Approximate values: calculated results with some random noise added.

The predicted binding energy of the complex for Y(Ca)[+] + V(F)[0] → (Y(Ca)–V(F))[+] (positive means attraction) for the V(F)-Y(Ca) associate in CaF2 (#225), using approximate r²SCAN, is about -0.11 eV.
With the approximate HSE06 functional, the binding energy of the complex for neutral defects (positive means attraction) for the V(O)-V(O) associate in cuprite Cu2O works out to about 0.55 eV.
Going by approximate HSE06, the (+/0) defect level below the bottom of the conduction band for the Mg(Ga)-C(O) associate in β-Ga2O3 (remark: the host may rearrange around C_O–Mg_Ga(+1)) should be about 0.81 eV.
Approximate HSE06 (Ansatz, unrelaxed, k points: 2) puts the n-SBH change for an amorphous Ti0.50Si0.50 contact on Si (sample 15) with Ga in place of the Si atom at site 4 in the film (adjacent to 6 Ti and 2 Si) at about -0.05 eV.
What does approximate HSE06 give for the binding energy of the complex for neutral defects (positive means attraction) of the V(Si)-F(O) associate in Si2N2O (#36) (remark: the host may rearrange around F_O–v_Si(0); the host may rearrange around F_O(0); v_Si can rearrange into a lower defect)? about 5.5 eV.
Q: What is the approximate HSE06 binding energy of the complex for Al(Si)[0] + P(Si)[+] → (Al(Si)–P(Si))[+] (positive means attraction) for Al on Si's site next to P on Si's site in ZrSiO4 (I41/amd)? A: 0.1 eV.
For Pt on Si's site next to interstitial C in diamond cubic Si (Fd-3m) (remark: Pt_Si–C_i(0) can rearrange into a lower defect; the host may rearrange around Pt_Si–C_i(0); Pt_Si–C_i can rearrange into a lower defect), the approximate HSE06 (+/0) defect level above the top of the valence band is about 0.10 eV.
If you need the metastable (3+/2+) defect level below the bottom of the conduction band for Hf on Si's site next to a vacancy of N in beta-Si3N4 (P63/m), approximate HSE06 gives 4.71 eV.
The approximate HSE06 result for the (2+/-) defect level above the top of the valence band of the P(N)-Li(Ga) associate in wurtzite GaN (remark: Li_Ga–P_N(+2) can rearrange into a lower defect; Li_Ga–P_N can rearrange into a lower defect) is 1.28 eV.
This section concerns cubic Ni3Si (111)/monoclinic Ta2O5 (100) (remark: this method failed a lab check: a barrier's change between two metals on one substrate), whose n-type barrier height in approximate r2SCAN+rVV10 with HSE06 band edges is 0.38 eV.
Note on Sb substituting for N at the AlN/GaN(0001) heterointerface (areal density 2.85 × 10¹⁴ cm⁻²): segregation energy from bulk AlN with approximate HSE06 is -1.89 eV.
The approximate HSE06 number for the binding energy of the complex for neutral defects (positive means attraction) of the Ge(Ga)-F(O) associate in β-Ga2O3 (#12) is about 0.17 eV.
In approximate r2SCAN (VASP, relaxed), the energy of segregation from the bulk associated with C for Ge in the film (site 1, with 3 Ni and 2 Ge as neighbours) at a contact of amorphous Ni0.50Ge0.50 on Ge, sample 3 is -0.01 eV.
[approximate HSE06] The binding energy of the complex for neutral defects (positive means attraction) for C on O's site next to F on O's site in bixbyite In2O3 (Ia-3) is about -0.01 eV.
